Surrogate-model predictions

{"formula": "silicon", "case": "complex of an interstitial Si atom and one P atom in place of a host Si atom at nearest-neighbour separation", "xc": "ML-estimated HSE06", "stabilization energy of the pair in P_Si(+1) + Si_i(-1) → P_Si–Si_i(0) [eV]": 1.2}
{"formula": "In0.5Ga0.5As, with In and Ga in alternate (001) planes (the real alloy is mostly random)", "case": "0 state of Sn in interstitial configuration", "xc": "ML-predicted r2SCAN", "kinetic barrier to long-range diffusion [eV]": 0.58}
{"formula": "bulk 2H-MoS2", "case": "P(i) in the +1 charge state", "xc": "ML-HSE06", "long-range migration barrier [eV]": 0.95}
{"formula": "zinc-blende GaAs", "sg": "F-43m", "case": "Re replacing a Ga atom paired with interstitial C", "xc": "surrogate HSE06", "complex binding energy, Re_Ga(+2) + C_i(0) → Re_Ga–C_i(+2) [eV]": 0.61}
{"formula": "α-quartz SiO2", "case": "Lu on the Si sublattice paired with one Ag atom in place of a host Si atom at nearest-neighbour distance", "xc": "ML-predicted HSE06", "remark": "shallow levels aren't counted", "+1/0 level, VBM-referenced [eV]": 0.63}
{"formula": "HfZrO4", "sg": "Pc", "case": "Lu substituting for Hf beside substitutional Ge on the Hf sublattice, an ordered alloy", "xc": "ML-HSE06", "remark": "shallow levels aren't counted", "transition level above valence band (+1/0) [eV]": 0.59}
{"formula": "SiGe", "sg": "F-43m", "case": "-1 state of Cu atom at an interstitial site, ordered zinc-blende", "xc": "ML-predicted r2SCAN", "migration barrier [eV]": 0.63}
{"formula": "4H-SiC", "case": "interstitial N with charge +3", "xc": "ML-r2SCAN", "migration barrier [eV]": 1.63}
{"formula": "monoclinic ZrO2", "sg": "P21/c", "case": "1NN complex of Cd occupying one Zr site with an extra F atom between lattice sites", "xc": "estimated HSE06", "pair binding energy for a Fermi level at mid-gap [eV]": -0.06}
{"formula": "wurtzite AlN", "sg": "P63mc", "case": "Co_i interstitial beside substitutional gallium on the aluminum sublattice", "xc": "surrogate HSE06", "defect-pair binding energy for Ga_Al(0) + Co_i(0) → Ga_Al–Co_i(0) [eV]": 0.16}
{"formula": "cubic In2O3", "case": "Hf_In substitutional defect paired with Fe substituting for In at nearest-neighbour distance", "xc": "estimated HSE06", "defect-pair binding energy for Fe_In(-1) + Hf_In(+1) → Fe_In–Hf_In(0) [eV]": 0.5}
{"formula": "beta-Si3N4", "sg": "P63/m", "case": "substitutional phosphorus on the nitrogen sublattice next to a vacancy on the silicon site", "xc": "ML-HSE06", "association energy for P_N(+2) + v_Si(0) → P_N–v_Si(+2) [eV]": 8.12}
{"formula": "TiO2", "sg": "P42/mnm", "case": "migration of interstitial F, rutile, charge -1", "xc": "ML-estimated r2SCAN", "kinetic barrier to long-range diffusion [eV]": 0.36}
{"formula": "rhombohedral LaAlO3", "sg": "R-3c", "case": "Ti on the La sublattice next to the Al monovacancy", "xc": "ML-estimated HSE06", "pair binding energy (Ti_La(+1) + v_Al(-3) → Ti_La–v_Al(-2)) [eV]": 1.01}
{"formula": "tungstenite (WS2)", "sg": "P63/mmc", "case": "K atom at an interstitial site beside an Y_W substitution", "xc": "ML-predicted HSE06", "neutral complex dissociation energy [eV]": 2}
{"formula": "diamond", "case": "Al_C-Cl_i complex", "xc": "surrogate HSE06", "neutral binding energy [eV]": 4.13}
{"formula": "zinc-blende InP", "case": "Ag_In-F_i pair", "xc": "surrogate HSE06", "binding energy (positive if they attract) (between neutral defects) [eV]": 0.81}
{"formula": "rutile GeO2", "sg": "P42/mnm", "case": "Lu on Ge's site next to Si on Ge's site", "xc": "ML-estimated HSE06", "remark": "shallow levels aren't counted", "transition level for +1/0 relative to the VBM [eV]": 0.25}
{"formula": "monoclinic Ga2O3", "case": "C_i-Ni_i pair", "xc": "ML-predicted HSE06", "binding energy of the +3 complex [eV]": -0.63}
{"formula": "zinc-blende ZnSe", "case": "single Ni atom replacing Zn as a nearest neighbour of Cl substituting for Se", "xc": "ML-predicted HSE06", "binding energy of the complex formed via Cl_Se(+1) + Ni_Zn(0) → Cl_Se–Ni_Zn(+1) [eV]": 0.23}
{"formula": "TiN", "sg": "Fm-3m", "case": "vacancy-mediated Cr diffusion, rock-salt, on N's site, paired with a vacancy of N", "xc": "estimated r2SCAN", "activation energy for migration [eV]": 3.69}
{"formula": "zincite (zinc oxide)", "case": "complex of substitutional titanium on the zinc site and an interstitial vanadium atom", "xc": "ML-estimated HSE06 hybrid DFT", "E_bind for (Ti(Zn)-vanadium(i))^{2+} formed from Ti(Zn)^{+} + vanadium(i)^{+} (energy cost of separating the pair) [eV]": -0.33}
{"formula": "hexagonal La2O3", "case": "nearest-neighbor pair of C substituting for La and Ba in place of one La atom", "xc": "estimated HSE06", "remark": "shallow levels aren't counted", "-4/-6 level, VBM-referenced [eV]": 4.51}
{"formula": "ZnTe", "sg": "F-43m", "case": "one Ni atom in an interstitial position adjacent to the V_Zn defect", "xc": "ML-predicted HSE06", "binding energy (positive if they attract) (v_Zn(-2) + Ni_i(0) → v_Zn–Ni_i(-2)) [eV]": 0.38}